Estimates from a network trained on simulations for known or invented materials (not simulated directly).

Ga$_3$BiO$_6$ in Pbcm, $\mathrm{Bi_{i}}$ center by ML-HSE06 (remark: further charges may be stable) → donor level (0/1+) above E$_v$ 3.33 eV
(100)-oriented C$_{13}$H$_{11}$N$_3$O$_7$ surface in P2$_1$, from the bulk band edges by ML-r2SCAN+rVV10 → ionisation energy 6.02 eV
bilayer ScNi2S3 by ML-r2SCAN+rVV10 (remark: this method failed a lab check) → interfacial work of separation 0.387 J m⁻²
strontium metasilicate in C2/c, $\mathrm{Li_{Sr}}$ center by ML-r2SCAN with HSE06 band edges (remark: further charges may be stable) → acceptor ionization energy (1-/0) 1.86 eV